Estimates, from a fitted model

For each compound: ML-estimated H_V [GPa]; ML-estimated Young modulus [GPa]
MgPt5 = 3.07 214
AgZnAsSe3 = 1.68 43.9
PrSi6W10 = 13.4 319
beryllium germanide (Be4Ge) = 11.5 206
SrRh1.96Fe0.04Si2 = 6.8 167
Nb-Rh compound Nb0.96Rh0.04 = 1.77 92
lithium sodium fluoride (Li0.4Na0.6F) = 0.83 83
Fe-Co-Pt-Au compound FeCoPtAu = 2.48 156